Machine-learning estimates, not calculations

## Im-3m Na(100) on Fm-3m BaF2(110)
ML-predicted r²SCAN+rVV10 results
remark: this method failed a lab check: work of separation
work of separation: 0.45 J/m^2

## AlNbO4 (20-1) with a NiF2 (100) overlayer
ML-predicted r²SCAN+rVV10 results
work of separation: 0.68 J/m^2

## Pm-3m TiRu(110) on I-42d ZnSnAs2(110)
ML-predicted r²SCAN+rVV10 results
remark: this method failed a lab check: work of separation
work of separation: 2.63 J/m^2

## Ba5Ta4O15 (0001) with a ZrCl2 (0001) overlayer
ML-predicted r²SCAN+rVV10 results
work of separation: 0.22 J/m^2

## P4/mmm BaNb4O6(100) on Pnma SrSnO3(010)
ML-predicted r²SCAN+rVV10 results
remark: this method failed a lab check: work of separation
work of separation: 2.74 J/m^2

## NdN (100) with a Ru2Si (001) overlayer
ML-predicted r²SCAN+rVV10 results
remark: this method failed a lab check: work of separation
work of separation: 2.34 J/m^2

## anti-CdI2-structured Ta2C (0001) with a Hf (0001) overlayer
ML-predicted r²SCAN+rVV10 results
remark: this method has passed no lab check, and failed one on pairs that react
work of separation: 4.77 J/m^2

## I41/amd TiO2(101) on Pa-3 ZnSe2(110)
ML-predicted r²SCAN+rVV10 results
work of separation: 0.31 J/m^2

## MgI2 (0001) with a ScCl3 (0001) overlayer
ML-predicted r²SCAN+rVV10 results
work of separation: 0.17 J/m^2

## Cmc21 Ag2GeS3(100) on F-43m BeSe(111)A
ML-predicted r²SCAN+rVV10 results
work of separation: 0.41 J/m^2

## Hf5Al3N (10-10) with an Ag (100) overlayer
ML-predicted r²SCAN+rVV10 results
work of separation: 2.57 J/m^2

## Be (0001) with a SrRuO3 (010) overlayer
ML-predicted r²SCAN+rVV10 results
work of separation: 3.32 J/m^2

## Pm-3m SrMg(110) on I4/mcm Mo5Si3(110)
ML-predicted r²SCAN+rVV10 results
work of separation: 2.17 J/m^2

## Bi2Ru2O7 (111) with a VTc (111) overlayer
ML-predicted r²SCAN+rVV10 results
work of separation: 3.79 J/m^2

## NbIr3 (100) with a ZrSiS (001) overlayer
ML-predicted r²SCAN+rVV10 results
work of separation: 2.5 J/m^2

## LiPd (0001) with a Sr (10-11) overlayer
ML-predicted r²SCAN+rVV10 results
work of separation: 2.4 J/m^2